# Properties predicted by machine learning for materials that may not exist (not simulated directly)

Rh2Pd2Zn9Sc11 (#148) was studied in ML-r²SCAN, where its cohesive energy equals 3.8 eV/atom.
V2Th3Ba6Ge3O23 (#77) was studied in ML-r²SCAN, where its cohesive energy equals 6.2 eV/atom.
Within ML-r²SCAN, Sr3UO14S4 (#15) is found to have a cohesive energy of 5.2 eV/atom.
Within ML-r2SCAN+rVV10, Pt2O2(MoO3) (Aem2) is found to have a cohesive energy of 5.3 eV/atom.